| formula | theory | remark | Φm,eff [eV] |
|---|---|---|---|
| ReRh electrode on amorphous Al2O3, with 4.5 O/nm² at the interface | ML-DFT (r2SCAN) | a learned potential made the glass; this method failed a lab check | 5.32 |
| crystalline IrTc on amorphous ZrO2 with 7 O/nm² between them | ML-DFT (r2SCAN) | a learned potential made the glass; this method failed a lab check | 5.44 |
| Bi3Pb electrode on amorphous HfO2 | ML-DFT (r2SCAN) | a learned potential made the glass; this method failed a lab check | 4.28 |
| NbRe on amorphous ZrO2 | ML-DFT (r2SCAN) | a learned potential made the glass; this method failed a lab check | 3.96 |
| largely disordered Hf3Pt electrode on amorphous HfSiO4 | ML-DFT (r2SCAN) | a learned potential made the glass; this method failed a lab check | 3.89 |
| crystalline W3Nb electrode on amorphous ZrO2 | ML-DFT (r2SCAN) | a learned potential made the glass; this method failed a lab check | 3.90 |
| Sb3Mo electrode on amorphous ZrO2, with 7 O/nm² at the interface | ML-DFT (r2SCAN) | a learned potential made the glass; this method failed a lab check | 4.93 |
| YPt electrode on amorphous HfO2 | ML-DFT (r2SCAN) | a learned potential made the glass; this method failed a lab check | 3.45 |
| Ta3Ca on amorphous ZrO2 with 2 O/nm² between them | ML-DFT (r2SCAN) | a learned potential made the glass; this method failed a lab check | 3.55 |
| crystalline TaZrC2 electrode on amorphous ZrO2, with 2 O/nm² at the interface | ML-DFT (r2SCAN) | a learned potential made the glass; this method failed a lab check | 4.66 |
| Ti3Zn on amorphous Al2O3 | ML-DFT (r2SCAN) | a learned potential made the glass; this method failed a lab check | 3.77 |
| Ru3Al on amorphous ZrO2 | ML-DFT (r2SCAN) | a learned potential made the glass; this method failed a lab check | 4.30 |